Estimated by a model fitted to DFT

1. ZrO2 [P42/nmc], Sb_i [+5], tetragonal: estimated r2SCAN migration barrier 2.83 eV
2. BAs [F-43m], diffusing Sb interstitials in the +3 charge state, zinc-blende: ML-predicted r2SCAN migration barrier 2.63 eV
3. Al2O3 [R-3c], W_Al + V_Al complex in charge state 0, corundum: estimated r2SCAN kinetic barrier to long-range diffusion 2.92 eV
4. AlAs [F-43m], interstitial S atom with charge +2, zinc-blende: surrogate r2SCAN migration barrier 1.3 eV
5. SnO2 [P42/mnm], vacancy-mediated Mn diffusion, rutile, on Sn's site, paired with a vacancy of Sn, charge -1: surrogate r2SCAN migration barrier 3.17 eV
6. GaAs, P_As–V_As pair in charge state -2, zinc-blende: ML-r2SCAN rate-limiting migration barrier 2.59 eV
7. SiC, +1 state of Au on the C site paired with a C vacancy, 4H: ML-r2SCAN long-range migration barrier 4.09 eV
8. germanium, +2 state of vacancy-assisted Sn on Ge sites (with V_Ge): ML-r2SCAN migration barrier 1.35 eV
9. HfO2 [Pca21], B_Hf + V_Hf complex in the -5 charge state, polar orthorhombic: ML-predicted r2SCAN migration barrier 2.12 eV